At the ML-r²SCAN+rVV10 level, Ga7In21Na3P29 in P-43m, cubic shows a mean linear thermal expansion at 300 K of 5 ppm/K. According to ML-r²SCAN, Pt2NiLa in I4/mmm, tetragonal has a shear modulus of 39 GPa. At the ML-r²SCAN level, a dilute Pt dopant in Zr in P6_3/mmc, hexagonal shows a heat of solution from its element of -1.3 eV. According to ML-HSE06 + spin-orbit coupling, the interface of Al0.6875Ga0.3125As0.4375P0.1875Sb0.375 with AlxGa1−xSb (x = 0.5625) on In0.25Ga0.75As(001) (remark: this method failed a lab check) has an electron barrier from the first layer into the second of -0.1 eV. At the ML model of a dielectric-dependent hybrid + spin-orbit coupling level, the interface of PbZrO3 with K0.5Ag0.5Ta0.5Sb0.5O3 on Sr0.5Pb0.5Hf0.75Sn0.25O3(001) (remark: this method failed a lab check) shows an electron barrier from the first layer into the second of 0.0 eV. At the ML-r²SCAN level, a (101) slab of Co2Ge in I4/mcm, tetragonal shows a surface energy of 1.4 J/m2. At the ML-r²SCAN+rVV10 level, Mg6AcSr3Ba3P9 in P2_1/c, monoclinic shows a mean lattice thermal conductivity with one isotope of each element at 300 K by the Boltzmann equation in r2SCAN of 2.1 W/(m K). At the ML-PBEsol + spin-orbit coupling level, Cu3Ag2Zn4 in C2/m shows a phonon-limited resistivity at 300 K of 5 μΩ cm. According to ML-r²SCAN, ZrY5As6 in C2/m, monoclinic has a shear modulus of 61 GPa. At the ML-r²SCAN with HSE06's shift level, amorphous Si0.61Ba0.32B0.07O1.65 (remark: a learned potential made the glass; this method failed a lab check) shows an estimated Tauc gap of 6.2 eV. At the ML-r²SCAN+rVV10 level, PoICl in P1, triclinic shows an energy of formation of -0.5 eV/atom. According to ML-r²SCAN and r²SCAN+rVV10, Hg2Cs2SF8 in C2/m, monoclinic has a static permittivity of 7. According to ML-r²SCAN, a (100) slab of IrNi5Ge2 in Pbam, orthorhombic has a work function of 4.6 eV. At the ML model of a dielectric-dependent hybrid + spin-orbit coupling level, the interface of SrTiO3 with SrSnxTi1−xO3 (x = 0.75) on Ba0.5Pb0.5TiO3(001) (remark: this method failed a lab check) shows a hole barrier from the first layer into the second of 0.8 eV. According to ML-r²SCAN, Ba3In2P4O16 in P2_1/c, monoclinic has a mean electron mass of 0.5 m_e. At the ML-r²SCAN level, RbH2PO4 in P2_1, monoclinic shows an estimated band gap of 6.0 eV. According to ML-r²SCAN+rVV10, SrSi2O5 in Pnma (remark: without LO-TO splitting) has a top optical phonon of 1178 cm-1. At the ML-r²SCAN+rVV10 with HSE06 band edges level, Te_Hg in Al2HgTe4 in I-4, tetragonal (remark: further charges may be stable) shows a transition level above valence band (+1/0) of 0.5 eV. According to ML-r²SCAN+rVV10 with HSE06 band edges, the monoclinic Bi2In4S9(101)/trigonal SrMg2Sb2(0001) interface has a valence offset (film less substrate) of -1.7 eV. At the ML-r²SCAN with HSE06 band edges level, V_O in ScBiSr2O6 in P2_1/c, monoclinic (remark: further charges may be stable) shows a transition level above valence band (+1/0) of 2.0 eV. At the ML-r²SCAN+rVV10 with HSE06 band edges level, a cubic YSe(100) contact to trigonal InSiTe3(0001) (remark: this method failed a lab check) shows an electron barrier of 0.0 eV. According to ML-r²SCAN, PdMg in Pnma has an estimated band gap of 0.0 eV. According to ML-r²SCAN+rVV10 with HSE06 band edges, a fcc Cu(100) contact to perovskite CaSnO3(001), fit 2 (remark: this method failed a lab check) has an electron barrier of 0.8 eV. At the ML-r²SCAN+rVV10 level, amorphous Ga0.6Si0.31Ca0.09O1.61 (remark: a learned potential made the glass) shows a formation energy of -2.4 eV/atom. According to ML-r²SCAN, amorphous Nb0.53Ni0.33Si0.14 (remark: a learned potential made the glass; the modulus is about 15% above a fully relaxed glass's) has a Young's modulus of 150 GPa. According to an ML model of a learned potential, amorphous Mg0.58Al0.35Sc0.07O1.21 has a density of 3.0 g/cm³. At the ML-r²SCAN level, CsNbOF4 in C2 (remark: without LO-TO splitting) shows a top optical phonon of 907 cm-1. According to ML-r²SCAN, a (001) slab of Mg2IrBa in Cmcm, orthorhombic has a surface energy of 0.7 J/m2. According to ML-HSE06, amorphous Ge0.51S0.29Mg0.2 (remark: a learned potential made the glass) has an estimated gap without tail states of 2.1 eV. At the ML-r²SCAN level, RhSm2Ca5 in R-3m, rhombohedral shows a plasma frequency of 2.1 eV. According to ML-r²SCAN+rVV10, Ce(111) deposited on Sr-terminated orthorhombic perovskite-structured SrHfO3(010) (remark: this method failed a lab check) has a work of separation of 1.2 J/m². According to ML-r²SCAN+U, Rb3NiGeO7P in Pmmn, orthorhombic has a hole mass of 10 m_e.